Estimated by a model fitted to DFT

| Crystal | Space group | System | Theory | Result |
|---|---|---|---|---|
| 4H-carborundum | - | Mg-for-C substitution paired with an O-for-C substitution | surrogate HSE | association energy for E_F at the VBM (positive if bound) -0.33 eV |
| wurtzite gallium mononitride | P6_3mc | Be in an interstitial position paired with the N self-interstitial | ML-HSE | association energy for E_F at the CBM (positive if bound) 2.66 eV |
| monoclinic HfO2 | P21/c | P on O's site next to Sc on Hf's site | surrogate HSE | association energy for P_{O}⁷⁺ + Sc_{Hf}⁻ ⇌ (P_{O}–Sc_{Hf})⁶⁺ (positive if bound) 2.18 eV |